Surrogate-model predictions

- R-3m CuAlO2(11-20) on P63/mmc ScAl3C3(0001): estimated r2SCAN+rVV10 work of separation W_sep 1.68 J m-2
- KCl(110) [Fm-3m] with a Ho2O2Se(01-11) [P-3m1] overlayer: estimated r2SCAN+rVV10 work of separation W_sep 0.35 J m-2
- Pnma LaAsTe(001) on P21/m TiS3(001): estimated r2SCAN+rVV10 work of separation W_sep 0.49 J m-2
- P63/mmc MnTe(10-10) on Pnnm RuSb2(010): estimated r2SCAN+rVV10 work of separation W_sep 0.67 J m-2
- MoS2(0001) [P63/mmc] with a ThOS(001) [P4/nmm] overlayer: estimated r2SCAN+rVV10 work of separation W_sep 0.3 J m-2
- TbZn(110) [Pm-3m] with a LaPd3(111) [Pm-3m] overlayer: estimated r2SCAN+rVV10 work of separation W_sep 2.46 J m-2
- Rh(001)–CaMoO4(001) (scheelite type) interface: estimated r2SCAN+rVV10 (remark: this method failed a lab check: a work of adhesion's change between two substrates) work of separation W_sep 1.18 J m-2
- PdAs2(111) [Pa-3] with a Nb2AlC(0001) [P63/mmc] overlayer: estimated r2SCAN+rVV10 work of separation W_sep 3.95 J m-2
- CdAs2(110) [I4122] with an Ag(100) [Fm-3m] overlayer: estimated r2SCAN+rVV10 (remark: this method failed a lab check: work of separation) work of separation W_sep 1.16 J m-2
- Dy(0001) [P63/mmc] with a BaAg2(011) [Imma] overlayer: estimated r2SCAN+rVV10 work of separation W_sep 1.49 J m-2
- SnO2(101) [P42/mnm] with a BaBr2(001) [Pnma] overlayer: estimated r2SCAN+rVV10 work of separation W_sep 0.76 J m-2
- LaPt2(110) [Fd-3m] with a ThTe(110) [Pm-3m] overlayer: estimated r2SCAN+rVV10 work of separation W_sep 2.78 J m-2
- P63/mmc Tc(10-11) on P21/m HfSe3(001): estimated r2SCAN+rVV10 (remark: this method failed a lab check: work of separation) work of separation W_sep 2.08 J m-2
- Mo2B(001) [I4/mcm] with a CuAl(001) [C2/m] overlayer: estimated r2SCAN+rVV10 work of separation W_sep 4.26 J m-2
- PtGe2(010) [Pnnm] with a MnPt(101) [P4/mmm] overlayer: estimated r2SCAN+rVV10 work of separation W_sep 2.55 J m-2
- ScNi2(111) [Fd-3m] with a Ni3Si(111) [Pm-3m] overlayer: estimated r2SCAN+rVV10 work of separation W_sep 4.51 J m-2
- AlTi4N3(0001) [P63/mmc] with a NdPt2(111) [Fd-3m] overlayer: estimated r2SCAN+rVV10 work of separation W_sep 3.84 J m-2
- V3B4(001) [Immm] with a Hf(0001) [P63/mmc] overlayer: estimated r2SCAN+rVV10 work of separation W_sep 5.23 J m-2
- Zn2SnO4(011) [Imma] [spinel (111)] with a TiH2(101) [I4/mmm] overlayer: estimated r2SCAN+rVV10 (remark: this method failed a lab check: work of separation) work of separation W_sep 2.55 J m-2
- Fd-3m LaNi2(100) on P63/mmc VP(10-10): estimated r2SCAN+rVV10 work of separation W_sep 3 J m-2
- Fd-3m Ge(111) on R-3m La2GeI2(0001): estimated r2SCAN+rVV10 work of separation W_sep 0.27 J m-2
- P4/mbm V3B2(100) on Fm-3m LiBr(110): estimated r2SCAN+rVV10 (remark: this method failed a lab check: work of separation) work of separation W_sep 1.24 J m-2
- P21/m MoTe2(001) on Cmcm BaZnOS(110): estimated r2SCAN+rVV10 (remark: this method failed a lab check: work of separation) work of separation W_sep 0.52 J m-2
- CaTiO3(010) [Pnma] with a LaZn(100) [Pm-3m] overlayer: estimated r2SCAN+rVV10 (remark: this method failed a lab check: work of separation) work of separation W_sep 2.97 J m-2